{"compound": "ordered La3AsTe1.5Se0.5", "space_group": "C2/m", "method": "ML-r2SCAN+rVV10", "optical dielectric constant (real part, 633 nm)": 4.5}
{"compound": "Pt2Pd4AuAs3", "space_group": "P-4m2", "method": "ML-r2SCAN", "optical dielectric constant (real part, 633 nm)": -3.0}